Estimates, from a fitted model

Columns: ML-estimated mean atomic volume [Å^3]; ML-estimated elastic modulus [gigapascals]; ML-estimated thermal conductivity [W m⁻¹ K⁻¹]
VSr₆Ba₂P₃N₁₂ is 15.6, 120, 2.08
Mn₂Sr₂Sb₃ [C2/m] is 29, 60, 2.03
Fe₄Hg₆N₇PbTm is 15.9, 90, 2.06
MoCl2O2F4 is 16.9, 20, 1.21
RuC₅ClO₅ is 18.0, 17, 4.21
CaAsSO₅F is 13.7, 54, 1.69
Co₄CaSrO₈ is 11.6, 130, 4.23
Cu₂As₉P₃S₉Br₂ is 24, 31, 1.55